The (110) surface of CuInCr4S8 in F-43m (from the bulk band edges) was studied in ML-HSE06, where its IP equals 6.2 eV. The (10-11) surface of Ni6CoGe in R-3m was studied in an ML model of the study of adsorption in HSE06+D4 (starting from r²SCAN+rVV10's structures), where its O adsorption energy (HSE06+D4) equals 0.0 eV. monolayer Bi2Se3 on Al(111) was studied in ML-r²SCAN+rVV10 with HSE06 band edges (remark: this method failed a lab check), where its φ_Bn equals -0.9 eV. Within ML-r²SCAN, a neutral N vacancy in Mo4PdInN2 in P2/m (N-rich) is found to have a defect formation enthalpy ΔH_f of 1.6 eV.